# Neural-network predictions for possibly hypothetical materials (not calculations)

We ran ML-DFT (r2SCAN) on Ba8Ag2AuN [#10] and found that its bulk modulus is 14.4 GPa.
When MnO(SO4) [#15] is calculated with ML-r2SCAN+U and HSE06, the static dielectric constant is 17.3.
When Be2SnPb3F18 [#148] is calculated with ML-DFT (r2SCAN), the hole mass is 8.0 m_e.
When the sulfur interstitial in HgSe [#154] is calculated with an ML model of the study of a defect (r2SCAN, against HSE06's band edges) (remark: further charges may be stable), the defect's formation energy in mid-gap, under the growth that favours it is 1.31 eV.
We ran ML-hybrid DFT (HSE06) on antimony-site tin in BiSb7Te12 [#12] (remark: further charges may be stable) and found that its transition level above valence band (0/-1) is 0.00 eV.
We ran ML-DFT (r2SCAN) on Sc4Ni2Ag [#166] and found that its plasma frequency is 3.37 eV.
We ran ML-r2SCAN+rVV10 on single-layer α-In2Se3 (tetrahedral In down) contacted by Ti2CCl2 and found that its unrelaxed work of separation is 0.22 J/m².
We ran ML-r2SCAN+rVV10 on Ba10Li12Bi13Sb [#164] and found that its formation energy is -0.91 eV/atom.
When crystalline Ni3Al on amorphous Al2O3 is calculated with ML-DFT (r2SCAN) (remark: a learned potential made the glass; this method failed a lab check), the effective work function is 4.62 eV.
When a neutral magnesium vacancy defect in Mg2C25 [#118] (Mg-rich limit) is calculated with ML-DFT (r2SCAN), the formation energy is 0.80 eV.
When SrCaLu2O5 [#55] is calculated with ML-DFT (r2SCAN), the shear modulus is 67 GPa.
When Ba2SrLu4Cu2Se4S6 [#63] is calculated with ML-r2SCAN and r2SCAN+rVV10, the static dielectric constant is 14.5.
We ran ML-DD-RSH-CAM on arsenic-site oxygen in CdIn2GeAs4 [#121] (remark: further charges may be stable) and found that its transition level above valence band (0/-1) is 0.59 eV.
We ran ML-r2SCAN with HSE06's shift on amorphous Si62Na38 oxide (remark: a learned potential made the glass; this method failed a lab check) and found that its estimated Tauc gap is 5.73 eV.
We ran ML-r2SCAN+rVV10 with HSE06 band edges on a Cu2GeTe3(010) contact to BaS(100), lattice match 2 (remark: this method failed a lab check) and found that its electron barrier is 1.56 eV.
When Ba2Sr4Mg2Ge2Se11 [#29] (temperature: 300 K) is calculated with ML-r2SCAN+rVV10, the isotopically pure lattice thermal conductivity is 0.71 W/(m K).